Estimates, from a fitted model

For each compound: ML-estimated fundamental gap [eV]; ML-estimated thermal conductivity [W/(cm K)]; ML-estimated formation enthalpy [eV/atom]; ML-estimated Debye temperature [K]
CsSn2YO6 is 3.73 0.0378 -2.49 480
SnRuTe is 0.32 0.060 -0.25 310
HgFe2S4 is 0.80 0.0275 -0.47 220
Pb$_{2.43}$Si$_{0.57}$O$_{4}$ is 2.96 0.0117 -1.65 210
Dy$_{1.96}$Sb$_{0.04}$Hf$_{2}$O$_{7}$ is 4.83 0.0177 -3.83 460
Ba$_{2.9}$Sr$_{0.1}$N$_{0.92}$O$_{0.06}$Sb (Pm$\bar{3}$m, #221) is 1.05 0.0084 -1.06 170
AgSb$_{0.88}$Bi$_{0.12}$S$_{2}$ is 1.60 0.00316 -0.24 170
La$_{2}$AlN$_{3}$ is 2.57 0.0316 -1.60 400